| crystal | space group | theory | result |
|---|---|---|---|
| PbAl2Se2S2(010) surface | Cccm | ML-r²SCAN+rVV10 | energy of filled surface states above the top of the valence band 0.22 eV |
| K3RhO3 | Cmcm | ML-r²SCAN+rVV10 shifted to the HSE06 gap | optical anisotropy Δn (589 nm) 0.3 |
| Cu3Pt2 | C2/m | ML-r²SCAN | magnetization 0.05 T |
| AgKReCl6 | R-3 | ML-r²SCAN+rVV10 | energetic preference for ferromagnetism over the lowest-lying alternative ordering -14 meV per magnetic atom |
| SmCoGe3 | I4mm | ML-r²SCAN | spectral extent of optical hyperbolicity 0.00 eV |
| Ba2AuAl | Fm-3m | ML-r²SCAN | luminous transmittance of a 10 nm thick film 39 % |
| SrGe2O5 | Cmce | ML-r²SCAN | estimated direct-gap volume deformation potential aV -6.0 eV |
| KPtTe2O6 | Cmmm | ML-PBEsol | DOS at the Fermi level 0.17 per eV per atom |
| Cu3MnTe4 | P-3m1 | ML-r²SCAN | total magnetic moment per atom 0.43 μB/atom |
| CaSc2Cu | P4/mmm | ML-r²SCAN | root-mean-square Fermi velocity 3.3 ×10⁵ m/s |
| Cr2Al2Se | R-3m | ML-r²SCAN+rVV10 | ε2^inter(0.75 eV) 17 |
| Ba2AlOsO6 | P2_1/c | ML-r²SCAN | m*_DOS (electrons) 2.1 mₑ |
| Al2H7C4N2 | P-1 | ML-HSE06 | estimated direct band gap 4.0 eV |
| Ba2Pd3CuSb4 | P-4m2 | ML-r²SCAN | spectral reflectance R(λ) at 450 nm 32 % |
| Sm5Pt2In | I4/mcm | ML-r²SCAN | elastic tensor component C12 54 GPa |
| Ga3Al2B2(001) surface | Cmmm | ML-r²SCAN | direction-averaged surface stress (tensile positive) 1.3 N/m |